Surrogate-model predictions

P6/mmm YGa₂(101̄1) grown on Pnma SnS(100) / ML-estimated r2SCAN+rVV10 (remark: this method failed a lab check: work of separation) / W_sep 0.8 J m⁻²
Fd3̄m YRh₂(110) grown on Immm Rb₂PtS₂(001) / ML-estimated r2SCAN+rVV10 (remark: this method failed a lab check: work of separation) / W_sep 1.2 J m⁻²